Estimated by a model fitted to DFT

Within estimated r2SCAN+rVV10, ZrS3(001) with a SrSn(010) overlayer (remark: this method failed a lab check: work of separation) is found to have a work of separation W_sep of 0.8 J/m².

Within estimated r2SCAN+rVV10, Ge(111) with a ScB2(10-11) overlayer (remark: this method failed a lab check: work of separation) is found to have a work of separation W_sep of 2.2 J/m².

Within estimated r2SCAN+rVV10, CaTiSiO5(100) with a MgTe2O5(010) overlayer is found to have a work of separation W_sep of 0.9 J/m².

Within estimated r2SCAN+rVV10, Pnma Ir2Si(010) on Fm-3m NbN(100) is found to have a work of separation W_sep of 3.1 J/m².

Zr(0001) with a TiIr3(100) overlayer was studied in estimated r2SCAN+rVV10, where its work of separation W_sep equals 6.3 J/m².

Within estimated r2SCAN+rVV10, Ca4P2O(001) with an Al4C3(0001) overlayer is found to have a work of separation W_sep of 0.8 J/m².

Within estimated r2SCAN+rVV10, Fm-3m Rh(100) on I-42d CuInS2(110) (remark: this method failed a lab check: work of separation) is found to have a work of separation W_sep of 2.4 J/m².

P21/m HfS3(001) on P2/c YTaO4(001) was studied in estimated r2SCAN+rVV10, where its work of separation W_sep equals 0.3 J/m².

Within estimated r2SCAN+rVV10, Ta2Ni(101) with a Cu(111) overlayer is found to have a work of separation W_sep of 4.1 J/m².

Within estimated r2SCAN+rVV10, ZnSe(100) with a Pd(100) overlayer (remark: this method failed a lab check: work of separation) is found to have a work of separation W_sep of 2.2 J/m².

Within estimated r2SCAN+rVV10, the WO3(−101)/Rh(111) interface (remark: this method failed a lab check: a work of adhesion's change between two substrates) is found to have a work of separation W_sep of 0.8 J/m².

YB2(10-11) with a TaO2(101) overlayer was studied in estimated r2SCAN+rVV10, where its work of separation W_sep equals 2.7 J/m².